| compound | symmetry | theory | volume [Å³ per atom] |
|---|---|---|---|
| Mg2CdS3 | Cmc21 | ML-r²SCAN | 23.5 |
| Sr3LaIn13Cu | R3m, rhombohedral | ML-r²SCAN | 27.6 |